compound & space group & theory & result \\
\hline
calcium chromate(V) (Ca₃Cr₂O₈) & No. 15 & ML-r²SCAN & largest local spin moment inside an integration sphere 0.71 μ_B \\
CaRuPdSi₂ & No. 119 & ML-r²SCAN & heat of formation with spin-orbit effects included -0.81 eV/atom \\
Si₃Ni₂Sn₂As₃Au & No. 194 & ML-r²SCAN & interband part of Im ε(ω) at a photon energy of 2 eV 24.2 \\
Hf₃MnPt₁₂ & No. 164 & ML-r²SCAN & cv at 298 K 0.133 J/(g K) \\
Ca₂MnBiO₆ & No. 25 & ML-r2SCAN+U & minimum lattice thermal conductivity 1.00 W/(m·K) \\
Pt3Ge2Si2 & C2/m & ML-r²SCAN & interband part of Im ε(ω) at a photon energy of 5 eV 9.7 \\
AsF5 & P63/mmc & ML-r2SCAN+rVV10 & mean sound speed 1.53 km s⁻¹ \\
LaDyZn3Sn4Au3 & C2/m & ML-r²SCAN & ρλ along the most favorable axis 20.1 ×10⁻¹⁶ Ω m² \\